Surrogate-model predictions

crystal & space group & system & method & binding energy (positive if they attract) (between neutral defects) [eV] \\
\hline
2H-WSe2 & P63/mmc & 1NN complex of a vacancy left by a missing Se atom with Ga occupying one W site & estimated HSE06 & 1.02 \\